crystal  theory  remark  effective work function [eV]
largely disordered IrSr/a-Al₂O₃  ML-r²SCAN  a learned potential made the glass; this method failed a lab check  3.3